Estimates, from a fitted model

For each compound: ML-estimated elastic stiffness c_33 [GPa]; ML-estimated formation energy [eV/atom]; ML-estimated highest optical phonon frequency [cm⁻¹]; ML-estimated Debye temperature [K]; ML-estimated volume per atom [Å³]
Si$_{2.9}$Ge$_{1.1}$ 150 -0.05 502 510 20.6
HSc$_{2}$ 110 -0.48 803 450 16.96
YbGe$_{2}$ (P6$_{3}$/mmc, #194) 120 -0.61 225 260 20.8
Sr$_{2}$GeTe$_{4}$ 56 -1.11 231 160 34.5
KLi$_{3}$ (I4/mcm, #140) 12 0.00 289 210 31.7
Cu2P2Se8Sr 55 -0.54 447 200 24.6
Rb$_{2}$Cu$_{2}$TeI$_{10}$ 22 -0.61 189 110 39.9
Mn$_{3.8}$Sn$_{0.2}$ 180 -0.04 308 410 12.82
Ca(KO)2 80 -2.08 358 380 18.58
F$_{2}$ (P6$_{3}$/mmc, #194) 11 -0.22 1116 160 15.11
RbBe$_{4}$SbO$_{7}$ 220 -2.62 1031 590 10.84
CrMnWO$_{6}$ 380 -2.20 869 520 10.61
Hf$_{1.7}$Nb$_{0.3}$C$_{0.985}$ 330 -0.81 595 330 15.73
LiTa$_{0.96}$Sb$_{0.04}$O$_{3}$ 270 -2.90 897 500 10.59
Zn$_{2}$Se 80 -0.47 227 230 21.0
Ca$_{0.95}$Hf$_{0.05}$Mg$_{2}$ 66 -0.11 268 350 28.5